{"formula": "Ga4Sb3P", "sg": "P-43m", "case": "P and Sb on each other's sites, charge: 0", "xc": "ML-r²SCAN+rVV10", "formation energy of a close antisite pair [eV]": -0.16}